Estimates for ideal, clean interfaces

compound	functional	remark	ideal work of separation [J/m2]
YNi$_2$(110) (Fd-3m) deposited on Au(110) (Fm-3m)	surrogate r²SCAN+rVV10	-	3.48
Cd(0001) (P6$_3$/mmc) deposited on Ti$_2$AlC(0001) (P6$_3$/mmc)	surrogate r²SCAN+rVV10	-	3.17
NbN(100) (Fm-3m) deposited on Zr$_3$Ge(100) (P4$_2$/n)	surrogate r²SCAN+rVV10	-	2.7
Cr$_3$Si(111) (Pm-3n) deposited on BaSe(100) (Fm-3m)	surrogate r²SCAN+rVV10	this method failed a lab check: work of separation	1.34
Y$_5$Ge$_3$(0001) (P6$_3$/mcm) deposited on Li$_3$P(10-10) (P6$_3$/mmc)	surrogate r²SCAN+rVV10	this method failed a lab check: work of separation	1.52
AlB$_2$(0001) (P6/mmm) deposited on In(110) (I4/mmm)	surrogate r²SCAN+rVV10	-	1.26
I4/mcm Mo5Ge3(101) on P63/mmc Tb(10-10)	surrogate r²SCAN+rVV10	-	3.47
LuS(100) (Fm-3m) deposited on Ti$_2$AlC(0001) (P6$_3$/mmc)	surrogate r²SCAN+rVV10	-	2.47
ScAs(100) (Fm-3m) deposited on BaSiO$_3$(001) (P2$_1$2$_1$2$_1$)	surrogate r²SCAN+rVV10	this method failed a lab check: work of separation	0.78
Na$_3$As(0001) (P6$_3$/mmc) deposited on RbO(001) (Immm)	surrogate r²SCAN+rVV10	-	0.22
Pm-3m YbIn(100) on Im-3m Cs(100)	surrogate r²SCAN+rVV10	-	0.89
InBi(001) (P4/nmm) deposited on Al(100) (Fm-3m)	surrogate r²SCAN+rVV10	-	0.78